Rough figures, taken from calculations and perturbed at random.

Note on P-62m TaN(10-10) on Pmc21 AlInN2(100) [wurtzite (11-20)] (remark: this method failed a lab check: a barrier's change between two metals on one substrate): electron Schottky barrier with approximate r2SCAN+rVV10 with HSE06 band edges is 1.2 eV.
Based on approximate r2SCAN+rVV10 with HSE06 band edges, the electron Schottky barrier for a film of Cu(001) on Ti-ended PbTiO3(100) is estimated at about 0.03 eV.
Using approximate r2SCAN+rVV10 with HSE06 band edges, we find that the electron Schottky barrier for Mg2SiO4(010) (Pnma) with a Mo(100) (Im-3m) overlayer (remark: this method failed a lab check: a barrier's change between two metals on one substrate) is 1.96 eV.
For the electron Schottky barrier for a TaV2 contact to AlP(001) (remark: this method failed its lab check), the approximate r2SCAN with HSE06 band edges value is 0.72 eV.
With approximate r2SCAN+rVV10 with HSE06 band edges, the electron Schottky barrier for AgCl(100) (Fm-3m) with a TbTe(100) (Fm-3m) overlayer (remark: this method failed a lab check: a barrier's change between two metals on one substrate; 4f levels left out) is 0.34 eV.
In the case of TlInSe2(100) (I4/mcm) with a Ta4AlC3(0001) (P6_3/mmc) overlayer (remark: this method failed a lab check: a barrier's change between two metals on one substrate), the electron Schottky barrier from approximate r2SCAN+rVV10 with HSE06 band edges is 0.14 eV.
Here the electron Schottky barrier for BaAu2P4(001) (Fddd) with a Zr2Ni(211) (I4/mcm) overlayer (remark: this method failed a lab check: a barrier's change between two metals on one substrate) is given by approximate r2SCAN+rVV10 with HSE06 band edges as about 0.4 eV.
The electron Schottky barrier for a Dy contact to SiGe(001) (remark: 4f levels left out), according to approximate r2SCAN with HSE06 band edges, is 0.14 eV.
In the case of amorphous La0.7Lu0.3O1.09N0.27 on GaN (remark: a learned potential made the glass; this method failed a lab check: barrier for electrons), the conduction-band offset ΔEc (La0.7Lu0.3O1.09N0.27 relative to GaN) from approximate r2SCAN with hybrid band edges is about 0.54 eV.
Applied to LaInO3(001) (Pnma) with a ThP(100) (Fm-3m) overlayer (remark: this method failed a lab check: a barrier's change between two metals on one substrate), approximate r2SCAN+rVV10 with HSE06 band edges gives the electron Schottky barrier as 1.14 eV.
Q: What is the approximate r2SCAN+rVV10 with HSE06 band edges electron Schottky barrier for a film of Rh(111) on β-gallia-structured Al2O3(100)? A: 3.5 eV.
Our approximate r2SCAN with HSE06 band edges estimate of the electron Schottky barrier for MgAu on SiGe(110) (remark: this method failed its lab check) is about 0.95 eV.
For the electron Schottky barrier of P21/c Co2Al9(101) on P42/nmc ZrO2(101) (remark: this method failed a lab check: a barrier's change between two metals on one substrate), approximate r2SCAN+rVV10 with HSE06 band edges yields about 1.59 eV.
Our approximate r2SCAN with HSE06 band edges estimate of the electron Schottky barrier for a Ti3Pd5 contact to SiGe(110) (remark: this method failed its lab check) is 1.0 eV.
In the case of a MoN contact to c-BN(001) (remark: this method failed its lab check), the electron Schottky barrier from approximate r2SCAN with HSE06 band edges is about 3.4 eV.
[approximate r2SCAN+rVV10 with HSE06 band edges] The electron Schottky barrier for LaBr3(10-10) (P6_3/m) with a TiSi2(111) (Fddd) overlayer (remark: this method failed a lab check: a barrier's change between two metals on one substrate) is 1.50 eV.
